Estimates, from a fitted model

Columns: ML-estimated highest phonon frequency ω_max [cm-1]; ML-estimated Debye temperature [K]; ML-estimated incompressibility [gigapascals]
BPd4 537 270 190
Ba3Si3Hg2Mo3O17 1009 350 90
CsTaSi3O9 1166 440 80
rhombohedral PdCuO2 (R-3m, no. 166) 654 340 160
Si0.11Ge0.89 398 380 77
CsLi2O 501 190 17
Ca2.26Al0.74O4 764 540 120
PrEuSi2 318 290 63
Cs4HgCl6 235 110 13
LaFePO0.99F0.01 511 360 100
Ce0.9Ho0.1 185 130 22
In6IrO12 729 410 180
K2MnO2 504 310 44
Tb2MgIrO6 682 420 180
DySn6Te8S3 242 180 35
cubic Na3V6N11 (P2_13, no. 198) 919 470 90
CuGeTeO6 813 470 130
Ba0.9Ca0.1TiS3 399 290 59
cubic Na6MnF8 (Fm-3m, no. 225) 395 440 52
orthorhombic Hf5As7Pt9 (Amm2, no. 38) 229 230 170